Compound; Space group; Theory; Hole polaron mass [m_e]
GePdS3; C2/m; ML-r2SCAN+rVV10 and r2SCAN; 1.31